* I4/mcm Ta2Ni(110) on Fm-3m Cu(111), fit 2: ML-r²SCAN+rVV10 (remark: this method failed a lab check) interface separation energy 4.07 J m⁻²